Surrogate-model predictions

Formula	Theory	Remark	Ideal work of separation [J m⁻²]
Pnma Cr3C2(100) on Fd-3m Ge(110)	ML-predicted r2SCAN+rVV10	this method failed a lab check: work of separation	3.2
Ce(001) coating on Mo<sub>2</sub>C(110)	ML-predicted r2SCAN+rVV10	this method has passed no lab check, and failed one on pairs that react	3.9
I4/m Ti5Te4(110) on R-3 MgTiO3(0001)	ML-predicted r2SCAN+rVV10	this method failed a lab check: work of separation	0.6
P6/mmm NbB<sub>2</sub>(10-11) deposited on I-42d CuAlSe<sub>2</sub>(101)	ML-predicted r2SCAN+rVV10	this method failed a lab check: work of separation	1.1